Learned estimates of DFT results for known or invented materials (not first-principles results):

When CuSr$_{2}$S$_{2}$O$_{9}$ in P2 is calculated with ML-DFT-HSE06, the predicted E$_{gap}$ is 3.99 eV.

We ran ML-DFT-r2SCAN on CoCrErSi$_{2}$ in Cmme and found that its r2SCAN plasma frequency is 2.55 eV.

When LaScO3/SrHfO3 on SrTiO3(001) is calculated with an ML model of a dielectric-dependent hybrid + spin-orbit coupling (remark: this method failed a lab check), the band offset CBM(SrHfO$_{3}$) − CBM(LaScO$_{3}$) is -0.43 eV.

We ran ML-DFT-r2SCAN on Sc$_{2}$Cu$_{4}$MnMg in P$\bar{4}$2m and found that its predicted E$_{gap}$ is 0.00 eV.